Machine-learned estimates follow: all values approximate what the named method would give, and none is a calculation or measurement. Some random noise has been added.

Estimated best-site segregation energy (interface minus semiconductor interior) for one N atom in an interstitial position where Lu meets Si(111) (remark: an idealized interface) (estimated DFT-r2SCAN): -2.1 eV.
If estimated DFT-r2SCAN is used for the Ir(111)/rock salt-type KCl(001) junction incorporating 1.3e15 atoms/cm² of H (remark: not checked against measurements), the resulting relaxed work of separation is 0.13 J/m².
Evaluating the relaxed separation work for Os(0001) on anti-CdI2-type Ta2C(01-12) with 5.5e14 atoms/cm² of H trapped beneath the film (remark: not checked against measurements) with estimated DFT-r2SCAN gives 2.95 J/m².
Density functional theory with estimated DFT-HSE06 puts the binding energy (neutral pair from neutral constituents, energy released on pairing) for In on Hf's site next to Pd on Hf's site in HfZrO4 (Pc, an ordered alloy) at 1.1 eV.
The estimated DFT-HSE06 number for the binding energy of the complex for neutral pair from neutral constituents (> 0 is attractive) of Pd in an interstitial position next to an O substitutional on S (Pd_i–O_S) in zinc-blende ZnS (F-43m) is 0.51 eV.
For a system consisting of the Pd interstitial where Ir2Si meets Ge(001) (remark: an idealized interface), the estimated DFT-r2SCAN bulk-to-interface transfer energy (dopant energy at the best interface site minus that in the semiconductor) is about -1.1 eV.
The short answer is that the estimated DFT-HSE06 attachment energy (one extra neutral interstitial joining a neutral cluster, positive if bound) for S at an interstitial site attached to a single Bi2V defect in diamond cubic Si (Fd-3m) is about 3.3 eV.
Question: For Cl on O's site next to Sr on Sn's site in alpha-SnO (P4/nmm), what is the binding energy (positive if they attract) (between neutral defects) in estimated DFT-HSE06? Answer: 1.01 eV.
